At the ML-r2SCAN meta-GGA level, La<sub>3</sub>Tl (space group No. 11) shows a bulk modulus B<sub>0</sub> of 33.5 GPa.
At the ML-r2SCAN+rVV10 level, La<sub>3</sub>YSb<sub>2</sub> (space group No. 71) shows a G of 28.7 GPa.